Estimates, from a fitted model

# ML-estimated static relative permittivity; ML-estimated high-frequency dielectric constant; ML-estimated modulus of elasticity [GPa]; ML-estimated mean atomic volume [Å³]; ML-estimated bulk modulus K [gigapascals]
Sr<sub>5</sub>Ta<sub>2.05</sub>Nb<sub>1.95</sub>S<sub>15</sub> 37.5 8.3 69 22.6 56
Ti<sub>0.25</sub>Hf<sub>0.25</sub>Mn<sub>0.01</sub>Zr<sub>0.24</sub>Sn<sub>0.25</sub>O<sub>2</sub> (Pbcn) 26.7 4.73 210 11.47 178
Nd<sub>2</sub>MgSnO<sub>6</sub> (P2<sub>1</sub>/c) 17.6 3.95 198 12.58 154
NaNdSnO4 15.2 3.65 146 13.65 118
Zn<sub>2</sub>W<sub>3</sub>O<sub>8</sub> 13.1 5.5 202 11.05 180
Al<sub>4</sub>SnO<sub>8</sub> 9.2 2.98 252 10.47 179
YSbO<sub>3</sub> 11.5 4.07 80 16.39 56
CsSbO<sub>3</sub> 9.3 3.02 61 18.60 47.6
B<sub>3</sub>Ba<sub>4</sub>NdO<sub>10</sub> 12.3 3.17 82 15.49 76
Al<sub>0.94</sub>In<sub>0.06</sub>N 9.5 4.28 298 10.73 200
LiGeRhO<sub>4</sub> 9.3 4.36 155 10.34 131
TaPrSnO6 25.0 4.26 187 13.38 154
Cd<sub>0.21</sub>Mg<sub>0.79</sub>Se 7.4 4.55 42.8 26.5 51
CaMo2As2O12 10.5 3.72 93 13.55 63
TlSiF<sub>7</sub> 6.3 2.17 47.3 12.84 35.1
K<sub>2</sub>La<sub>4</sub>H<sub>4</sub>O<sub>9</sub> 16.3 3.41 72 14.21 58